{"compound": "a-Hf0.8Si0.2O1.71N0.19–4H-SiC interface", "method": "ML-r2SCAN with hybrid band edges", "remark": "a learned potential made the glass; this method failed a lab check", "CBM of the insulator relative to the semiconductor [eV]": 1.00}
{"compound": "amorphous Lu0.6Ti0.4O1.7 on GaN", "method": "ML-r2SCAN with hybrid band edges", "remark": "a learned potential made the glass; this method failed a lab check", "CBM of the insulator relative to the semiconductor [eV]": 1.17}